Estimates, from a fitted model

For each compound: ML-estimated static dielectric constant; ML-estimated heat conductivity [W/(m K)]; ML-estimated formation enthalpy [eV atom⁻¹]
Ag3FeNb2O8 24.7 1.1 -1.8
Ba2Dy0.2Sm0.8NbCe0.018O6.04 43.6 1.9 -3.4
CaSr2Ge2O7 (space group P-421m) 10.4 2.0 -2.8
MnNi2O4 10.0 6.8 -1.6
Sr3NdNb3O12 35.0 1.1 -3.3
Sr3Ti3Si10O29 9.1 2.7 -3.2
YInWO6 19.0 3.9 -2.7
MnGePbS2O9 15.1 1.5 -1.7
iridium(IV) fluoride 4.78 3.3 -1.5
CrBr2O4 6.4 2.0 -1.0